# ML estimates (not simulated directly)

ML-HSE06 + spin-orbit coupling gives the junction between ZnS1−xTex (x = 0.5) and GaP1−xSbx (x = 0.75) on a (001) GaAs substrate (remark: this method failed a lab check) a valence band offset (ZnS0.5Te0.5 relative to GaP0.25Sb0.75) of -1.21 eV.
ML-HSE06 + spin-orbit coupling predicts that the junction between In0.1875Al0.125Ga0.6875As0.875Sb0.125 and InxAl1−xAs (x = 0.625) on a (110) InAs0.0625P0.9375 substrate (remark: this method failed a lab check) has a valence band offset (In0.1875Al0.125Ga0.6875As0.875Sb0.125 relative to In0.625Al0.375As) of 0.30 eV.
ML-HSE06 + spin-orbit coupling gives the junction between In0.5Al0.1875Ga0.3125As and InxAl1−xP (x = 0.5625) on a (110) Al0.9375Ga0.0625P substrate (remark: this method failed a lab check) a valence band offset (In0.5Al0.1875Ga0.3125As relative to In0.5625Al0.4375P) of 0.82 eV.
ML-HSE06 + spin-orbit coupling predicts that the junction between In0.125Al0.3125Ga0.5625As and ZnxCd1−xSe (x = 0.875) on a (110) GaAs substrate (remark: this method failed a lab check) has a valence band offset (In0.125Al0.3125Ga0.5625As relative to Zn0.875Cd0.125Se) of 0.82 eV.
ML-HSE06 + spin-orbit coupling gives Zn0.4375Cd0.125Mg0.4375S0.6875Te0.3125/In0.8125Ga0.1875As on InP(110) (remark: this method failed a lab check) a valence band offset (Zn0.4375Cd0.125Mg0.4375S0.6875Te0.3125 relative to In0.8125Ga0.1875As) of -0.91 eV.
ML-HSE06 + spin-orbit coupling gives the junction between Ge and InAs1−xPx (x = 0.875) on a (001) InP substrate (remark: this method failed a lab check) a valence band offset (Ge relative to InAs0.125P0.875) of 0.96 eV.
ML-HSE06 + spin-orbit coupling gives the junction between In0.25Ga0.75As0.6875Sb0.3125 and InxGa1−xAs (x = 0.375) on a (001) InP substrate (remark: this method failed a lab check) a valence band offset (In0.25Ga0.75As0.6875Sb0.3125 relative to In0.375Ga0.625As) of 0.27 eV.
ML-HSE06 + spin-orbit coupling predicts that the junction between InxAl1−xAs (x = 0.375) and InxAl1−xAs (x = 0.6875) on a (001) InP substrate (remark: this method failed a lab check) has a valence band offset (In0.375Al0.625As relative to In0.6875Al0.3125As) of -0.17 eV.